* Ba2RhGa3 intermetallic (P63/mmc), neutral Va_Rh, Rh-rich: ML-r2SCAN E_f 1.61 eV